formula & functional & interface dipole [eV] \\
\hline
P2_1/c neodymium phosphate (001) on a Fm-3m hafnium oxide (111) substrate & ML-r2SCAN+rVV10 & 0.0 \\
Pca21 Bi2MoO6(100) on I41/amd CaCrO4(101) & ML-r2SCAN+rVV10 & 1.4 \\
P6_3/mmc lutetium(10-10) on a Cm boron carbide (010) substrate & ML-r2SCAN+rVV10 & -0.7 \\
Fm-3m aluminum(100) on a Pnma tin monosulfide (100) substrate & ML-r2SCAN+rVV10 & 0.2 \\